Estimated by a model fitted to DFT

Crystal & Theory & Remark & Work of separation [J/m^2] \\
\hline
I4/m Zr5Te4(100) on Pm-3m HfRu(110) & ML-estimated r2SCAN+rVV10 & - & 1.68 \\
R-3 BaSnF6(10-10) on Fm-3m MgS(100) & ML-estimated r2SCAN+rVV10 & - & 0.68 \\
Mo$_2$B(001) with a LaRh(010) overlayer & ML-estimated r2SCAN+rVV10 & - & 3.01 \\
InF$_3$(11$\bar{2}$0) with a fcc Co(100) overlayer & ML-estimated r2SCAN+rVV10 & this method failed a lab check: work of separation & 1.29 \\
Ca$_2$Sn(100) with a HfC(100) overlayer & ML-estimated r2SCAN+rVV10 & this method failed a lab check: work of separation & 0.98 \\
Cr(110) on a B-terminated TaB$_2$(0001) (aluminium diboride type) substrate & ML-estimated r2SCAN+rVV10 & this method has passed no lab check, and failed one on pairs that react & 4.65 \\
Fd-3m YNi2(100) on Pm-3m TiRu(100) & ML-estimated r2SCAN+rVV10 & - & 3.77 \\
TaRuSb(110) with a CuInO$_2$(01$\bar{1}$2) overlayer & ML-estimated r2SCAN+rVV10 & - & 2.2 \\
FeP$_2$(001) with a ScGe(001) overlayer & ML-estimated r2SCAN+rVV10 & this method failed a lab check: work of separation & 2.69 \\
BaMoO$_4$(101) with a FePt(101) overlayer & ML-estimated r2SCAN+rVV10 & this method failed a lab check: work of separation & 0.55 \\
LiZn(100) with a RhSi(100) overlayer & ML-estimated r2SCAN+rVV10 & - & 2.19 \\
BaCu$_2$O$_2$(001) with a LaCuOS(001) overlayer & ML-estimated r2SCAN+rVV10 & - & 1.91 \\